Within ML-r2SCAN meta-GGA, Ni8Ge (space group R-3, No. 148) is found to have a maximum local magnetic moment of 0.65 Bohr magnetons.
Within ML-r2SCAN meta-GGA, Fe2Al2Si3 (space group I4/mmm, No. 139) is found to have a maximum local magnetic moment of 0.58 Bohr magnetons.
UCdGeN (space group P4/nmm) was studied in ML-r2SCAN meta-GGA, where its maximum local magnetic moment equals 1.60 Bohr magnetons.
Within ML-r2SCAN+U, Ca2TaMoO6 (space group P21/m, No. 11) is found to have a maximum local magnetic moment of 1.62 Bohr magnetons.